Machine-learning estimates, not calculations

[ML-predicted HSE] tetragonal O3SrTi in I4/mcm, Se on the O site adjacent to Ga on the Sr site (remark: shallow levels aren't counted): ε(8+/7+) − Ev = 0.27 eV
[estimated HSE] monoclinic HfO2 in P21/c, Mn interstitial adjacent to Y on the Hf site: pairing energy (positive if bound) for (Y_Hf–Mn_i)^••• formed from Y_Hf′ + Mn_i^•••• = 1.16 eV